However they are worded, all statements below give machine-learned estimates of the named method's results, not calculations or measurements. Some random noise has been added.

Density functional theory with ML-HSE06 puts the capture energy (drop in energy on adding one neutral interstitial to the neutral cluster) for Cr at an interstitial site trapped by a cluster of four Ga substituted next to a vacancy in Si (Fd-3m) at about 1.8 eV.
For the pair stabilization energy (energy saved by combining two neutral defects into a neutral complex) of a pair of adjacent defects in germanium comprising substitutional Te and a single Li atom replacing Ge, ML-HSE06 yields about 3.10 eV.
For the binding energy (separated minus paired, all defects neutral) of SiGe with N substituting for Ge sitting right next to the Sc_Si substitutional defect, ML-HSE06 yields 2.78 eV.
The table lists the ML-HSE06 binding energy (neutral pair relative to its separate neutral parts, positive if bound) for the 1NN complex of the Au interstitial with Mn on the Ge sublattice in Ge (Fd-3m) as about 2.0 eV.
The short answer is that the ML-HSE06 pair binding energy (neutral charge states, negative if unbound) for a vacancy on the Ge sublattice and Sb substituting for Si on neighbouring sites in SiGe is about 1.6 eV.
The defect-pair binding energy (all species neutral, positive for attraction) for the nearest-neighbour configuration of substitutional Bi on the Si site and the Sc-on-Ge substitution in SiGe, according to ML-HSE06, is 2.2 eV.
For a vacancy whose nearest neighbours include one S and three N in Si (remark: all defects neutral), the ML-HSE06 total cluster binding energy is about 10.6 eV.
The short answer is that the ML-HSE06 vacancy-dopant cluster binding energy (amount by which the neutral cluster lies below all its isolated neutral parts) for a complex of one vacancy and one Be and one C on adjoining lattice sites in Ge (Fd-3m) is 0.94 eV.
ML-HSE06 predicts the pair stabilization energy (energy saved by combining two neutral defects into a neutral complex) for the C_i defect directly beside substitutional Na on the Ge site in germanium to be 2.8 eV.
Note on an extra Sc atom between lattice sites and Zn occupying one Si site on neighbouring sites in Si: neutral-pair binding energy with ML-HSE06 is 2.4 eV.
For the incremental interstitial binding energy of the complex formed when interstitial N joins a cluster of one Al substituted next to a vacancy in Si (Fd-3m) (remark: all defects neutral), ML-HSE06 yields 4.0 eV.
ML-HSE06 predicts the interstitial-to-cluster binding energy for germanium containing F at an interstitial site attached to a dopant-vacancy complex of composition P2V (remark: all defects neutral) to be 1.89 eV.
If ML-HSE06 is used for a defect pair in SiGe, ordered as zinc blende (the real alloy is random) with vanadium occupying one Ge site next to a single W atom replacing Ge, the resulting binding energy (separated minus paired, all defects neutral) is 1.01 eV.
